Calculated results with some random noise added

Q: What does approximate DFT-HSE06 give for Li migration by the interstitial mechanism in Si2N2O (Cmc21) (orthorhombic, charge +1)?
A: The migration barrier (along [0 0 1]) is 0.26 eV.

Task: estimate the approximate DFT-HSE06 result for migration of the antimony interstitial in hexagonal WSe2 (P63/mmc) (bulk 2H, neutral charge state, unpaired electrons: 1) (remark: r2SCAN's barrier changed by -0.13 eV from the smaller supercell to the larger, so it may not be converged in the cell's size).
Answer: migration barrier (within the (0 0 1) plane) 0.27 eV

Task: estimate the approximate DFT-r2SCAN result for migration of the arsenic interstitial in hexagonal BeO (P63mc) (wurtzite, 1- charge state).
Answer: migration barrier (in all three dimensions) 1.19 eV

Q: What does approximate DFT-r2SCAN give for diffusion of tantalum-site tin via tantalum vacancies in cubic Ta (Im-3m) (bcc)?
A: The migration barrier (in all three dimensions) is 0.88 eV.

Task: estimate the approximate DFT-r2SCAN result for migration of the potassium interstitial in tetragonal ZrSiO4 (I41/amd) (zircon-type, 1+ charge state).
Answer: migration barrier (along [0 0 1]) 0.32 eV

Q: What does approximate DFT-r2SCAN give for migration of the zinc interstitial in tetragonal ZrO2 (P42/nmc) (tetragonal, 2+ charge state) (remark: r2SCAN's barrier changed by +0.35 eV from the smaller supercell to the larger, so it may not be converged in the cell's size; With this defect the whole of the smaller supercell can distort from the tetragonal structure, and fall in r2SCAN by 0.3 eV; The lowest form's or the saddle's largest moves, in the smaller cell and then in HSE06, add up to over 0.8 Å, so HSE06's value is less sure)?
A: The migration barrier (in all three dimensions) is 2.41 eV.

Q: What does approximate DFT-r2SCAN give for Cl migration by the interstitial mechanism in In2O3 (Ia-3) (bixbyite, charge -1)?
A: The migration barrier (in all three dimensions) is 1.35 eV.

Task: estimate the approximate DFT-r2SCAN result for migration of the chlorine interstitial in cubic CaF2 (Fm-3m) (fluorite-type, 1- charge state) (remark: In r2SCAN a form with the displaced host atom further from the guest, or the host further rearranged, lies up to 0.5 eV below the lowest compact form; The lowest form's or the saddle's largest moves, in the smaller cell and then in HSE06, add up to over 0.8 Å, so HSE06's value is less sure).
Answer: migration barrier (in all three dimensions) 0.53 eV

Q: What does approximate DFT-HSE06 give for migration of the oxygen interstitial in cubic ZnS (F-43m) (zinc-blende, neutral charge state)?
A: The migration barrier (in all three dimensions) is 1.66 eV.

Q: What does approximate DFT-r2SCAN give for migration of the nickel interstitial in cubic MgO (Fm-3m) (rock-salt, 2+ charge state, unpaired electrons: 2)?
A: The migration barrier (in all three dimensions) is 0.6 eV.

Task: estimate the approximate DFT-HSE06 result for diffusion of oxygen-site chlorine via oxygen vacancies in cubic Al5Y3O12 (Ia-3d) (garnet, 3+ charge state).
Answer: migration barrier (in all three dimensions) 1.97 eV

Q: What does approximate DFT-r2SCAN give for diffusion of aluminum-site yttrium via aluminum vacancies in monoclinic Al2O3 (C2/m) (θ-phase, 3- charge state)?
A: The migration barrier (along [0 1 0]) is 3.44 eV.